Compound & Functional & Remark & Energy of formation ΔE$_{f}$ [eV atom⁻¹] \\
\hline
glassy Nb$_{0.56}$Al$_{0.44}$O$_{2.06}$ & ML-r2SCAN+rVV10 & a learned potential made the glass & -3.0 \\
melt-quenched amorphous Fe$_{0.51}$Ni$_{0.14}$Y$_{0.04}$B$_{0.31}$ & ML-r²SCAN & a learned potential made the glass & -0.1 \\
glassy Ge$_{0.67}$As$_{0.08}$Se$_{0.23}$S$_{0.02}$ & ML-r2SCAN+rVV10 & a learned potential made the glass & 0.0 \\
glassy Bi$_{0.29}$Ge$_{0.1}$Sb$_{0.44}$Se$_{0.17}$ & ML-r2SCAN+rVV10 & a learned potential made the glass & 0.0 \\
amorphous In45Fe32Sn23 oxide & ML-r2SCAN+rVV10 & a learned potential made the glass & -1.9 \\
glassy Bi$_{0.33}$Ge$_{0.43}$Sb$_{0.24}$ & ML-r2SCAN+rVV10 & a learned potential made the glass & 0.1 \\
melt-quenched amorphous Zr$_{0.66}$Si$_{0.13}$B$_{0.21}$ & ML-r²SCAN & a learned potential made the glass & -0.4 \\
amorphous Hf44Ti38Ir18 oxide & ML-r2SCAN+rVV10 & a learned potential made the glass & -3.2 \\
amorphous Ni68Zr32 & ML-r²SCAN & a learned potential made the glass & -0.3 \\
amorphous Ge31Se33S36 & ML-r2SCAN+rVV10 & a learned potential made the glass & -0.2 \\
amorphous B43Sb57 at 1.807 g/cm³ & ML-r2SCAN+rVV10 & a learned potential made the glass & 0.4 \\
glassy Al$_{0.54}$B$_{0.36}$Zr$_{0.06}$Sr$_{0.04}$O$_{1.51}$ & ML-r2SCAN+rVV10 & a learned potential made the glass & -3.0 \\
glassy Hf$_{0.57}$Al$_{0.23}$Ta$_{0.2}$O$_{1.985}$ & ML-r2SCAN+rVV10 & a learned potential made the glass & -3.5 \\
glassy Al$_{0.74}$Ge$_{0.18}$La$_{0.08}$O$_{1.59}$ & ML-r2SCAN+rVV10 & a learned potential made the glass & -3.0 \\
glassy Hf$_{0.61}$Al$_{0.27}$Ta$_{0.12}$O$_{1.925}$ & ML-r2SCAN+rVV10 & a learned potential made the glass & -3.5 \\
glassy Sb$_{0.18}$Te$_{0.57}$S$_{0.25}$ & ML-r2SCAN+rVV10 & a learned potential made the glass & 0.0 \\